According to ML-r²SCAN, Ce5Sn4 [C2/m] has a bulk over shear modulus of 1.66.
At the ML-r²SCAN level, Hf₂NiGeSi [C2/m] shows a bulk over shear modulus of 1.97.
According to ML-r²SCAN, Zr₃TiAl₃GaCu₄ [Pm] has a bulk over shear modulus of 1.89.
According to ML-r²SCAN, K₄TeO₅ [P-1] has a bulk over shear modulus of 1.95.
At the ML-r²SCAN level, ZrV₄Cu [F-43m] shows a bulk over shear modulus of 4.01.
At the ML-r²SCAN level, Si₄NiRu₂Pt₃Rh₆ [P4/mmm] shows a bulk over shear modulus of 2.35.
According to ML-r²SCAN, Y₄Ag₄PdAu [P4/mbm] has a bulk over shear modulus of 3.34.
According to ML-r2SCAN+U, Sn₂O₃F₃ [P1] has a bulk over shear modulus of 1.67.